Rough figures, taken from calculations and perturbed at random

{"compound": "alpha-Al2O3", "space_group": "R-3c", "system": "C on Al's site next to Mg on Al's site", "method": "approximate HSE06", "remark": "C_Al–Mg_Al(-5) has rearranged away from the named sites; the host may rearrange around C_Al–Mg_Al(-5); some electrons of C_Al–Mg_Al(-5) may be the host's own; C_Al–Mg_Al(-5) may not be converged; C_Al–Mg_Al(-6) can rearrange into a lower defect; C_Al–Mg_Al(-6) has rearranged away from the named sites; the host may rearrange around C_Al–Mg_Al(-6); some electrons of C_Al–Mg_Al(-6) may be the host's own; C_Al–Mg_Al(-6) may not be converged", "transition level above valence band (-5/-6) [eV]": 8.42}
{"compound": "monoclinic HfO2", "space_group": "P21/c", "system": "C on O's site next to Si on Hf's site", "method": "approximate HSE06", "transition level above valence band (+2/-2) [eV]": 2.87}
{"compound": "MgO", "space_group": "Fm-3m", "system": "B on Mg's site next to N on O's site", "method": "approximate HSE06", "remark": "B_Mg–N_O(+4) has rearranged away from the named sites; B_Mg–N_O(+4) may not be converged", "transition level above valence band (+4/0) [eV]": 1.78}
{"compound": "HfZrO4", "space_group": "Pc", "system": "La on Zr's site next to La on Zr's site, an ordered alloy", "method": "approximate HSE06", "remark": "La_Zr–La_Zr(0) has rearranged away from the named sites; the host may rearrange around La_Zr–La_Zr(0)", "transition level above valence band (0/-2) [eV]": 1.53}
{"compound": "monoclinic zirconia", "system": "Sc–Ta defect pair (Sc(Zr)–Ta(Zr))", "method": "approximate HSE06", "transition level above valence band (0/-1) [eV]": 4.67}
{"compound": "diamond-cubic germanium", "system": "In–S defect pair (In(Ge)–S(Ge))", "method": "approximate HSE06", "transition level above valence band (+1/0) [eV]": 0.97}
{"compound": "diamond cubic silicon", "space_group": "#227", "system": "substitutional Pt impurity (Pt(Si))", "method": "approximate HSE06", "transition level above valence band (+2/+1) [eV]": -0.34}
{"compound": "4H-silicon carbide", "system": "vacancy–H defect pair (V(Si)–H(i))", "method": "approximate HSE06", "remark": "v_Si–H_i can rearrange into a lower defect", "transition level above valence band (-1/-2) [eV]": 2.02}
{"compound": "monoclinic gallium oxide", "system": "S at the O position (S(O))", "method": "approximate HSE06", "transition level above valence band (+2/0) [eV]": 1.76}
{"compound": "2H-aluminum nitride", "system": "O–Ti defect pair (O(N)–Ti(Al))", "method": "approximate HSE06", "transition level above valence band (0/-1) [eV]": 5.06}
{"compound": "α-quartz SiO2", "space_group": "P3221", "system": "C on O's site next to Ga on Si's site", "method": "approximate HSE06", "remark": "C_O–Ga_Si(+3) can rearrange into a lower defect; C_O–Ga_Si(+3) may not be converged; C_O–Ga_Si(+1) has rearranged away from the named sites; C_O–Ga_Si can rearrange into a lower defect; the host may rearrange around C_O–Ga_Si(+3)", "transition level above valence band (+3/+1) [eV]": 2.05}
{"compound": "CuAu-I ordered InGaAs2", "space_group": "#115", "system": "Be–vacancy defect pair (Be(Ga)–V(Ga)), ordered alloy structure", "method": "approximate HSE06", "remark": "Be_Ga–v_Ga(-1) can rearrange into a lower defect; Be_Ga–v_Ga can rearrange into a lower defect", "transition level above valence band (-1/-2) [eV]": 0.16}